Predictions of a model fitted to DFT (not first-principles results)

According to ML-HSE06, Zr$_6$CoSe$_2$ (space group Pmmm) has an estimated electronic band gap of 0.0 eV.